Estimates, from a fitted model

# ML-estimated longitudinal sound velocity [m/s]; ML-estimated Debye temperature [K]; ML-estimated modulus of compression [GPa]; ML-estimated enthalpy of formation ΔH_f [eV/atom]
Cs3Fe2Se4 | 2563 143 18 -1.02
chalcopyrite magnesium germanium diarsenide | 4743 296 63 -0.34
Ba0.92Ni4Sb4.6Sn7.4 | 4212 263 80 -0.33
K8Zn13.6Cu4.4Sb28 | 3391 204 37 -0.25
Cs3Sr2MgSb3 | 2726 144 19 -0.85
CaCo1.88Fe0.12As2 | 4750 278 69 -0.61
BaCo1.7Ni0.3As2 | 4311 289 69 -0.65
MgTiSb2Br2 | 3412 213 30 -0.95
YbNi4Cd | 4570 295 140 -0.31
Mn0.02O5V1.98 | 6029 452 71 -2.30
BaCdCu | 2802 166 29 -0.18
TbNO4 | 5180 374 90 -1.80
HgGaSbSe | 3509 197 56 -0.28
YTiPt | 4224 237 120 -0.87
Sr(CsO)2 | 3178 179 34 -1.94
CuAlSeO | 4982 306 90 -1.50
Ti3InC2 | 7372 611 170 -0.84
Mn0.9Pr0.1 | 4957 359 90 -0.05
Mg2Si0.49Sn0.5Bi0.0099Sb0.0001 | 5919 428 48 -0.25
Ca3.6Dy0.4Bi3 | 3347 185 42 -0.98
ScSiN2 | 9863 766 180 -1.65
Zn0.74Fe0.09S0.09Mg0.08Al1.99O4 | 8831 739 210 -3.05
AlSnTe3 | 2847 167 29 -0.37
IrSbSe | 4758 311 150 -0.57
NaAl(SiS3)2 | 4812 317 31 -1.10
ScAgSe2 [Fm-3m] | 3975 218 63 -1.24
Fe2MnSn0.84Sb0.16 | 4771 327 110 -0.05
Cu2Ga0.04Ge0.96Se3 | 3605 242 49 -0.30
CaZr2Bi2 | 3714 202 66 -0.68
Zr0.25Te0.75Br3.1 | 2093 119 10 -0.75
EuTaSe2 | 3587 207 68 -1.40
Cs2Sr4Ca9Si7 | 4537 277 33 -0.50